Estimates, from a fitted model

For each compound: ML-estimated formation enthalpy [eV/atom]; ML-estimated bulk modulus [gigapascals]
K₂Sb₃N₃O₁₃: -1.10, 39.0
Ni₀.₈₅Fe₀.₁₅S₁.₉₂: -0.43, 88
HfTl₂Os₃Se₉: -0.53, 52
CaTbBO₄: -3.45, 118
CsAuBr₄: -0.88, 10.7
Mg0.91Sn0.09O: -2.93, 147
AlWF6: -3.02, 48.8
VZr: -0.05, 109
ScCoMgO₄: -2.78, 182
MnGe₂I₂O₂: -1.05, 23.5
Mn₃N₁.₃O₀.₆₅: -0.75, 131
Sn₅Se₃S₃: -0.47, 31.8
K2MnBr6 (Fm-3m): -1.38, 15.7
cubic Zn₂C (Fm3̄m, no. 225): 0.17, 146
Ba₃ScCl₃F₆: -3.81, 49.8
Ag2PbCl6: -0.77, 25.3
Zr₂V₃Ga: -0.28, 129
Zr₉Zn: -0.11, 91
LaCo₀.₉₆Mn₀.₀₄O₂.₉₉₂: -2.59, 148
AlPd₃: -0.67, 173
Gd₅Fe₃: -0.06, 48.0
Fe₂NiO₇Si₂: -2.29, 134
ScPd₂S₈P: -0.65, 29.9
Na₂O₉Si₄: -2.97, 107